Within ML-HSE06, Ru6PtAs2 (R-3m) is found to have a predicted electronic band gap of 0.00 eV. Within ML-HSE06, SbMoO4 (C2/c) is found to have a predicted electronic band gap of 1.22 eV. Within ML-HSE06, RbV4O10 (C2/m) is found to have a predicted electronic band gap of 0.33 eV. Within ML-HSE06, RbMn2Br6 (P-3) is found to have a predicted electronic band gap of 0.00 eV. Np2Hg8F (P-1) was studied in ML-HSE06, where its predicted electronic band gap equals 0.00 eV. Within ML-HSE06, LiO3 (R-3m) is found to have a predicted electronic band gap of 2.07 eV. Within ML-HSE06, LiBaZr2F11 (P-1) is found to have a predicted electronic band gap of 8.60 eV. SrAg3S3 (Cmcm) was studied in ML-HSE06, where its predicted electronic band gap equals 0.00 eV. Within ML-HSE06, C16H34N6O4Se2 (P-1) is found to have a predicted electronic band gap of 4.41 eV. Within ML-HSE06, LaBiSnS5 (P21/m) is found to have a predicted electronic band gap of 1.18 eV. Within ML-evGW0, Cd3ZnS4 (P-43m) is found to have a predicted electronic band gap of 2.80 eV. Nd(HSO4)3 (P63) was studied in ML-HSE06 (remark: 4f levels left out), where its predicted electronic band gap equals 7.81 eV.